ML estimates for known or invented materials.

Calculations on C<sub>8</sub>H<sub>8</sub>CuN<sub>4</sub>NaO<sub>2</sub>Se<sub>4</sub> in P2<sub>1</sub>/c with ML-r²SCAN+rVV10 yield an estimated band gap of 0.60 eV.

With ML-DFT (r2SCAN), we obtain for Ge2 La2 N4 Se1 in C2/c a B<sub>0</sub> of 98 GPa.

With ML-hybrid DFT (HSE06), we obtain for NaHoSe2 in R-3m a high-frequency dielectric constant of 5.32.

Calculations on a Mg-for-Cu substitution in Cu1 In1 O8 W2 in C2/c with ML-r²SCAN with HSE06 band edges (remark: further charges may be stable) yield a (0/+1) level relative to the valence band maximum of 1.45 eV.

With ML-r²SCAN+rVV10, we obtain for amorphous Nb74B14Y12 oxide (remark: a learned potential made the glass) a ρ of 4.21 g/cc.

With ML-r²SCAN+rVV10, we obtain for a neutral missing Te atom in As3 Eu4 Mg1 Sr12 Te10 in R-3m (Te-rich growth conditions) an E<sub>form</sub> of 4.69 eV.

Calculations on Ho6 O6 Se2 Te1 in P2<sub>1</sub>3 with ML-DFT (r2SCAN) (remark: without LO-TO splitting) yield a highest-frequency Γ mode without LO–TO splitting of 595 cm⁻¹.

Calculations on Cd1 O4 Sn1 Zr1 in P4<sub>1</sub>22 with ML-hybrid DFT (HSE06) yield an estimated band gap of 2.71 eV.

Calculations on Al1 C6 Cs2 N6 Re1 in Fm-3m with ML-r²SCAN+rVV10 yield a B<sub>0</sub> of 88 GPa.

Calculations on O18 P3 Sm2 Ta3 in P-1 with ML-DFT (r2SCAN) (remark: without LO-TO splitting) yield a highest-frequency Γ mode without LO–TO splitting of 1150 cm⁻¹.

With ML-DFT (r2SCAN), we obtain for sodium in silver at 450 K a ΔG<sub>seg</sub> (bulk → GB) of -0.28 eV.

Calculations on YBO3 in R-3c with ML-DFT (r2SCAN) yield an average linear thermal expansivity at T = 300 K of 2.6 ×10⁻⁶ K⁻¹.

With ML-r²SCAN+rVV10, we obtain for the Ti<sub>3</sub>C<sub>2</sub>Cl<sub>2</sub>/monolayer GaTe junction an ideal work of separation (unrelaxed) of 0.21 J m⁻².

Calculations on YbPtIn in P-62m with ML-DFT (r2SCAN) yield an elastic shear modulus of 31.6 GPa.

Calculations on a (1-10)-oriented Be1 Ge15 Mg15 N24 P8 Sn1 surface in P1 with ML-DFT (r2SCAN) yield a surface energy γ of 1.46 J m⁻².

With ML-r²SCAN+rVV10 with HSE06 band edges, we obtain for ZnSiAs<sub>2</sub>(100) [I-42d] with an Al<sub>2</sub>O<sub>3</sub>(100) [C2/m] overlayer a valence band lineup (film measured from the substrate) of -2.73 eV.

With ML-HSE06 with spin–orbit coupling, we obtain for In0.5625Ga0.4375As0.125P0.875/AlAs0.6875P0.3125 on In0.75Al0.25As(001) (remark: this method failed a lab check) a conduction band lineup (second layer measured from the first layer) of 0.13 eV.

With ML-DFT (r2SCAN), we obtain for the Co_Ti–Ti_Co double antisite in Co1 S8 Ti4 in C2/m (charge: 0) an energy cost of swapping two nearby atoms of 1.01 eV.

With ML-r²SCAN with HSE06's shift, we obtain for melt-quenched amorphous Si–Sr–Ca–O–N (25.6 at.% Si, 15.9 at.% Sr, 2.6 at.% Ca, 28.5 at.% O and 27.4 at.% N) (remark: a learned potential made the glass; this method failed a lab check) an estimated Tauc gap energy E<sub>T</sub> of 4.41 eV.

With ML-DFT (r2SCAN), we obtain for Mg4 Ni1 Pd1 Sn2 Zr1 in Cmm2 an average linear thermal expansivity at T = 300 K of 14.5 ×10⁻⁶ K⁻¹.

With ML-hybrid DFT (HSE06), we obtain for the (111) surface of Li4Ti3B6MoO20 in Cm (from the bulk band edges) an ionization potential (IP) of 8.13 eV.

With ML-DFT (r2SCAN), we obtain for YIn3GeO8 in P3 a static dielectric constant ε<sub>0</sub> of 15.3.

Calculations on a (310)-oriented In1 Sc2 surface in I4/mcm with ML-DFT (r2SCAN) yield an E<sub>vac</sub> − E<sub>F</sub> of 3.67 eV.

With ML-DFT (r2SCAN), we obtain for the (001) surface of RbNaNdNbO5 in P4/nmm (from the bulk band edges) (remark: 4f levels left out) an ionization potential (IP) of 4.01 eV.

With ML-DFT (r2SCAN), we obtain for a neutral missing O atom in Ge1 O8 Zr3 in P-1 (O-rich growth conditions) an E<sub>form</sub> of 4.03 eV.

With ML-r²SCAN+rVV10, we obtain for the (001) surface of BiInS in Pnma (from the bulk band edges) an ionization potential (IP) of 5.35 eV.

With ML-DFT (r2SCAN), we obtain for ErSi on diamond(110) an interfacial energy γ of 3.79 J m⁻².

With ML-r²SCAN with HSE06 band edges, we obtain for Ti<sub>2</sub>AlC in contact with AlN(10-10) (remark: this method failed a lab check) an electron Schottky barrier of 2.46 eV.

With ML-DFT (r2SCAN), we obtain for Ba2 Eu3 Si4 Zn4 in Amm2 an ω<sub>p</sub> of 1.57 eV.

With ML-r²SCAN+rVV10 with HSE06 band edges, we obtain for LaAlO<sub>3</sub>(01-12) [R-3c] with a Ba<sub>3</sub>As<sub>2</sub>O<sub>8</sub>(0001) [R-3m] overlayer a valence band lineup (film measured from the substrate) of -1.69 eV.

Calculations on O7 Tm2 V2 in Cc with ML-r²SCAN+U and HSE06 yield a high-frequency dielectric constant of 4.85.

Calculations on Cu1 O2 Zn1 in Cmme with ML-r²SCAN+rVV10 yield a B<sub>0</sub> of 153 GPa.